ML-DFT (r2SCAN) gives the interchange of one Co atom and one In atom in orthorhombic YCo2In in Pmma, no. 51 (charge: 0) a total energy change on exchanging the positions of two nearby atoms of 1.2 eV.

ML-DFT (r2SCAN) gives the (0001) facet of hexagonal Ta2Fe3Ge in P63/mmc, no. 194 a γ_surf of 2.6 J/m².